ThAgRbSe$_3$ (space group Cmcm, No. 63) by ML-r²SCAN => rigidity modulus 15.7 GPa
Ni$_2$BiC$_3$ (space group P3m1, No. 156) by ML-r²SCAN+rVV10 => rigidity modulus 46.0 GPa
Y$_3$In$_3$Co$_6$Si$_{16}$Rh$_5$ (space group P-62m, No. 189) by ML-r²SCAN => rigidity modulus 74 GPa
TaAg$_3$S$_4$ (space group P-43m, No. 215) by ML-r²SCAN => rigidity modulus 10.5 GPa
Tl$_2$CoLa$_6$ (space group Amm2, No. 38) by ML-GGA-PBEsol => rigidity modulus 15.5 GPa
Al2MoBO6 (space group Pnma) by ML-r²SCAN+U => rigidity modulus 130 GPa
Ga3O8 (space group C2/m) by ML-r²SCAN+U+rVV10 => rigidity modulus 36.8 GPa
Sc$_5$Si$_4$ (space group Cmce, No. 64) by ML-r²SCAN => rigidity modulus 55 GPa
GaScSr$_2$S$_5$ (space group Cmc2$_1$, No. 36) by ML-r²SCAN => rigidity modulus 29.1 GPa
Hf$_3$Y$_3$LaN$_8$ (space group Cmc2$_1$, No. 36) by ML-r²SCAN => rigidity modulus 110 GPa
Ca2 La1 O6 Tc1 (space group P2_1/c) by ML-r²SCAN => rigidity modulus 53 GPa
CaGdScZrSe6 (space group C2) by ML-r²SCAN => rigidity modulus 24.8 GPa